Crystal, Space group, Case, Theory, Formation energy of a close antisite pair [eV]
Si3Sr2Zn, Fmmm, "Si/Sr site exchange, charge: 0", ML-DFT (r2SCAN), 4.51
As2KO8Sb, R-3, "K/Sb site exchange, charge: 0", ML-DFT (r2SCAN), 6.57
Sr3In(BO3)3, R-3, "Sr and In on each other's sites, charge: 0", ML-DFT (r2SCAN), 1.35
AlCr4Mn, P4/mmm, "Al/Mn site exchange, charge: 0", ML-DFT (r2SCAN), -0.01
Al3Ba3Ge2O14Ta, P321, "Al/Ge site exchange, charge: 0", ML-DFT (r2SCAN), 0.81
Be3KO8Tl3U, P3, "Tl/U site exchange, charge: 0", ML-r2SCAN+U, 3.32
PrCu4Mg8, I4/mmm, "Mg and Cu on each other's sites, charge: 0", ML-DFT (r2SCAN), 0.45
Ir5ZnAl4, P4/mmm, "Ir and Zn on each other's sites, charge: 0", ML-DFT (r2SCAN), 0.85
TiNiSi-type CoGeMn, -, "Co/Mn site exchange, charge: 0", ML-DFT (r2SCAN), 1.36
BTa4Te5, C2/m, "B/Ta site exchange, charge: 0", ML-DFT (r2SCAN), 5.76
B6Ni21Si2, Fm-3m, "Si/Ni site exchange, charge: 0", ML-DFT (r2SCAN), 1.18
antifluorite AsRh2, -, "As/Rh site exchange, charge: 0", ML-DFT (r2SCAN), 5.10